Surrogate-model predictions

Q: What does surrogate r2SCAN+rVV10 give for the CoPt(100)/Ni3B(010) interface?
A: The work of separation is 4.31 J/m².

Q: What does surrogate r2SCAN+rVV10 give for the YGe(001)/AuSn(10-11) interface?
A: The work of separation is 1.91 J/m².

Q: What does surrogate r2SCAN+rVV10 give for Na(110) in contact with rutile-structured IrO2(110) (remark: this method has passed no lab check, and failed one on pairs that react)?
A: The work of separation is 2.2 J/m².

Q: What does surrogate r2SCAN+rVV10 give for Fm-3m YP(100) on Pa-3 PtP2(100) (remark: this method failed a lab check: work of separation)?
A: The work of separation is 1.74 J/m².

Task: estimate the surrogate r2SCAN+rVV10 result for the fcc Co(110)/FeAl3Si2(110) interface.
Answer: work of separation 3.91 J/m²

Task: estimate the surrogate r2SCAN+rVV10 result for the RuB2(110)/AlAs(110) interface (remark: this method failed a lab check: work of separation).
Answer: work of separation 2.14 J/m²

Task: estimate the surrogate r2SCAN+rVV10 result for the PdS(101)/SnO2(110) interface.
Answer: work of separation 1.1 J/m²

Q: What does surrogate r2SCAN+rVV10 give for Zn(0001) on Ga2O3(11−20) (corundum structure) (remark: this method failed a lab check: a work of adhesion's change between two substrates)?
A: The work of separation is 0.67 J/m².